Formula  Symmetry  Case  Method  Remark  Result
AgInS2  I-42d  Ag migration by the vacancy mechanism, charge: 1, path: the easiest  ML-r2SCAN+rVV10 on a learned potential's paths  -  migration barrier 0.58 eV
monoclinic ordered Mg₀.₅Zn₀.₅O  P2/m  -  ML-r2SCANh  without LO-TO splitting  highest zone-center phonon frequency 612 cm⁻¹
glassy Si₀.₆₄Y₀.₂₇Ti₀.₀₉O₁.₈₆₅  -  -  ML-r2SCAN+rVV10  a learned potential made the glass  Young's modulus 79 GPa
tetragonal MnCoNiGa  I-4m2  -  ML-DFT (r2SCAN)  -  plasma frequency 4.62 eV
InAs0.875Sb0.125/In0.5Al0.125Ga0.375Sb on InP(001)  -  -  ML-HSE06 + SOC  this method failed a lab check  electron barrier from the first layer into the second 0.84 eV
RuGa/α-Ga₂O₃(0001)  -  -  ML-DFT (r2SCAN)  -  interface energy 1.43 J/m²
crystalline Zr₃ScN₄/a-ZrO₂ gate stack  -  -  ML-DFT (r2SCAN)  a learned potential made the glass; this method failed a lab check  effective work function 3.44 eV
glassy Al₀.₃₉Ge₀.₂₃B₀.₂₃Si₀.₁₅O₁.₆₉  -  -  ML-r2SCAN+rVV10  a learned potential made the glass  density 2.94 g/cm³
tetragonal Sr₂Ir₃Sn₄Au  P-4m2  -  ML-DFT (r2SCAN)  -  plasma frequency 3.84 eV
hexagonal NaBe₄PO₇  P6₃mc  -  ML-hybrid DFT (HSE06)  -  electronic permittivity 2.75
glassy Hf₀.₄₄Zr₀.₃₃Al₀.₂₃O₁.₈₈₅  -  -  ML-r2SCAN+rVV10  a learned potential made the glass  Young's modulus 147 GPa
orthorhombic Ca₃AlP₃  Cmce  aluminum-on-phosphorus antisite defect  ML-r2SCAN+rVV10 with HSE06 band edges  further charges may be stable  transition level above valence band (0/-1) 1.12 eV